A fitted model's guesses for materials that may not exist

According to ML-r²SCAN, TaV6Mo2 (C2/m) has a ħω_p (max) of 5.64 eV. According to ML-r²SCAN, YIn₃Cu₈Pd₁₉ (C2/m, monoclinic) has a ħω_p (max) of 4.14 eV. At the ML-r²SCAN level, Np₂ClF₆ (Immm, orthorhombic) shows a ħω_p (max) of 0.71 eV. According to ML-r²SCAN, Sc₄GeTe₃ (I4/mmm, tetragonal) has a ħω_p (max) of 3.89 eV. At the ML-r²SCAN level, Mn₁₄Ga₉Co₃ (C2/m, monoclinic) shows a ħω_p (max) of 2.77 eV. According to ML-r²SCAN, La₇Cu₄₂NiBi₂C₁₄ (I-4, tetragonal) has a ħω_p (max) of 2.49 eV. According to ML-r²SCAN, V7Ir (I4/mmm) has a ħω_p (max) of 5.63 eV. At the ML-r²SCAN level, NiPSe (Pmn21) shows a ħω_p (max) of 4.54 eV. According to ML-r²SCAN, Zr₅As₄Se (Immm, orthorhombic) has a ħω_p (max) of 5.97 eV. According to ML-r²SCAN, MgTa5Ti2N8 (I4/mmm) has a ħω_p (max) of 7.77 eV. At the ML-r²SCAN level, Ca₃YAl₄ (C222, orthorhombic) shows a ħω_p (max) of 3.59 eV. At the ML-r²SCAN level, Ni₅RhIn₆ (P-1, triclinic) shows a ħω_p (max) of 5.42 eV. According to ML-r²SCAN, La₆AuIn₅ (Cmmm, orthorhombic) has a ħω_p (max) of 2.70 eV. At the ML-r²SCAN level, Ac₂SeS (R-3m, rhombohedral) shows a ħω_p (max) of 4.32 eV. According to ML-r²SCAN, GaNi₂Zn₄ (I4/mmm, tetragonal) has a ħω_p (max) of 6.00 eV. At the ML-r²SCAN level, Y₃Fe₂Zn (Cmmm, orthorhombic) shows a ħω_p (max) of 3.93 eV. According to ML-r²SCAN, La2Ru17C3 (R-3m) has a ħω_p (max) of 3.11 eV. According to ML-r²SCAN, CaAl₂Si₂ (P-3m1, trigonal) has a ħω_p (max) of 1.56 eV. According to ML-r²SCAN, SrZnAl₂ (Cmcm, orthorhombic) has a ħω_p (max) of 4.81 eV. At the ML-r²SCAN level, NaRuGa₂ (Pnma, orthorhombic) shows a ħω_p (max) of 3.65 eV. At the ML-r²SCAN level, Mg3Ru2Ga (P4/mmm) shows a ħω_p (max) of 5.94 eV. According to ML-r²SCAN, Ni3B8N4 (I-42d) has a ħω_p (max) of 2.64 eV. According to ML-r²SCAN, Ce₂WCrN₆ (P2₁/c, monoclinic) has a ħω_p (max) of 1.41 eV. At the ML-r²SCAN level, TaLiCu₄Pt₂ (P4/mmm, tetragonal) shows a ħω_p (max) of 4.74 eV. According to ML-r²SCAN, LiMgNbAs4Rh (Pmm2) has a ħω_p (max) of 3.74 eV. According to ML-r²SCAN, CaPd2Zn3 (P6/mmm) has a ħω_p (max) of 7.25 eV. According to ML-r²SCAN, Sr₃ThAgPt₂O₁₀ (I-4m2, tetragonal) has a ħω_p (max) of 1.69 eV. According to ML-r²SCAN, YVAsO (C2/m, monoclinic) has a ħω_p (max) of 2.16 eV. At the ML-r²SCAN level, Sr₂ZrIn₆ (P-3m1, trigonal) shows a ħω_p (max) of 3.54 eV. According to ML-r²SCAN, WCr₂Pt₈ (P-31m, trigonal) has a ħω_p (max) of 3.29 eV. At the ML-r2SCAN+rVV10 level, Ba₂₅In₇Sb₂N₈ (R-3m, rhombohedral) shows a ħω_p (max) of 0.96 eV. At the ML-r²SCAN level, Ca₂MnAuN (P2₁/m, monoclinic) shows a ħω_p (max) of 3.51 eV.